- GeN6 (space group P2_1/c): ML-r2SCAN+rVV10 and r2SCAN total infrared absorption intensity 4036 km/mol
- Ba2O8Sn3 (space group Cm): ML-r2SCAN meta-GGA total infrared absorption intensity 8340 km/mol
- CuAsS4 (space group C2/c): ML-r2SCAN+rVV10 and r2SCAN total infrared absorption intensity 1037 km/mol
- CaMo2O8Sn (space group I-4m2): ML-r2SCAN meta-GGA total infrared absorption intensity 11287 km/mol
- Gd2MgTaO6 (space group P21/c): ML-r2SCAN+U and HSE06 total infrared absorption intensity 8943 km/mol
- Sr3Cr2MoO9 (space group C2): ML-r2SCAN+U and HSE06 total infrared absorption intensity 19676 km/mol
- SrTi(PTe4)2 (space group C2/c): ML-r2SCAN meta-GGA total infrared absorption intensity 3104 km/mol
- GeI6O18Rb2 (space group R-3): ML-r2SCAN meta-GGA total infrared absorption intensity 18021 km/mol
- CaH8Mg2Ni (space group Cmc2_1): ML-r2SCAN meta-GGA total infrared absorption intensity 16975 km/mol
- BaSe4SnZn (space group Ama2): ML-r2SCAN+rVV10 and r2SCAN total infrared absorption intensity 1146 km/mol
- AlFO (space group Pnma): ML-r2SCAN+rVV10 and r2SCAN total infrared absorption intensity 1591 km/mol
- perrierite-type O22Si4Sr4Ti5 (space group C2/m): ML-r2SCAN meta-GGA total infrared absorption intensity 45911 km/mol
- F12KTa2 (space group P-1): ML-r2SCAN+rVV10 and HSE06 total infrared absorption intensity 3191 km/mol
- CCaINO (space group Pnma): ML-r2SCAN meta-GGA total infrared absorption intensity 3099 km/mol
- CaO6Si2Zn (space group C2/c): ML-PBEsol+U total infrared absorption intensity 7111 km/mol
- As2Ba3O8 (space group R-3m): ML-r2SCAN meta-GGA total infrared absorption intensity 7046 km/mol
- F6PtSr (space group R-3): ML-r2SCAN meta-GGA total infrared absorption intensity 1669 km/mol
- O7SeTe2 (space group Pmn2_1): ML-r2SCAN+rVV10 and r2SCAN total infrared absorption intensity 8270 km/mol
- Mg3Sc4Cd6Te3S12 (space group P-4): ML-r2SCAN+rVV10 and r2SCAN total infrared absorption intensity 8158 km/mol
- La2S5Zr (space group Pnma): ML-r2SCAN meta-GGA total infrared absorption intensity 4950 km/mol
- Cd2CuGaS4 (space group I-42m): ML-r2SCAN+rVV10 and r2SCAN total infrared absorption intensity 2036 km/mol
- InO6Sr2Ta (space group I4/m): ML-r2SCAN meta-GGA total infrared absorption intensity 10001 km/mol
- Bi2BrDyO4 (space group P4/mmm): ML-r2SCAN meta-GGA total infrared absorption intensity 6895 km/mol
- Pu2Zr3As2O7 (space group P3m1): ML-r2SCAN+rVV10 and r2SCAN total infrared absorption intensity 17036 km/mol